Neural-network predictions for materials that may not exist (not first-principles results)

When the rhombohedral KDyS2(10-11)/hexagonal BN(0001) heterojunction is calculated with ML-r2SCAN+rVV10 with HSE06 band edges (remark: 4f levels left out), the valence band offset E_v(KDyS2) − E_v(BN) is 1.31 eV. We ran ML-r2SCAN+rVV10 on non-crystalline Si0.78P0.11B0.11O2 (remark: a learned potential made the glass) and found that its mass per unit volume is 2.20 g/cm³. When Tc4GeN [P4/mmm] is calculated with ML-PBEsol, the estimated bandgap is 0.00 eV. We ran ML-optB86b-vdW on La2Co2Ga [Immm] and found that its formation energy from the elements is -0.25 eV/atom. We ran ML-r2SCAN+rVV10 on non-crystalline Si0.11Se0.8S0.09 (remark: a learned potential made the glass) and found that its elastic modulus (E) is 11.3 GPa. We ran ML-r2SCAN on one lanthanum and one iron atom with their lattice sites swapped in LaTa2Fe3 [P4/mmm] (charge: 0) and found that its formation energy of a pair of neighbouring anti-site defects is 3.34 eV. When KTl(HF2)2 [I422] is calculated with ML-r2SCAN, the electron effective mass m* is 0.90 mₑ. We ran ML-r2SCAN on Zr4CrSi3 [I4/mcm] (remark: without LO-TO splitting) and found that its ω_max(Γ) is 399 cm⁻¹. We ran ML-r2SCAN on a-Co0.57Hf0.26Ta0.09Nb0.08 (remark: a learned potential made the glass) and found that its formation energy is -0.07 eV/atom. We ran ML-r2SCAN on the (1 1 0) surface of VFe3Co4 [Im-3m] and found that its WF is 4.85 eV. We ran ML-r2SCAN+rVV10 with HSE06 band edges on ML SnO in contact with RuAl(110) (remark: this method failed a lab check) and found that its n-type Schottky barrier height is 1.87 eV. When LaAgNiF6 [P-31c] is calculated with ML-r2SCAN+U, the electron effective mass m* is 0.65 mₑ.